Machine-learning estimates for known or invented materials:

[ML-r2SCAN] Mg2CdS3(10-11) surface [P-3m1, trigonal], from the bulk band edges: E_vac − E_VBM = 5.7 eV
[ML-PBEsol] LaSn3As4 [R-3m, rhombohedral]: modulus of elasticity in shear = 32 GPa